CaCdGe2P4 (P2221) by ML-HSE06 => estimated band gap 1.49 eV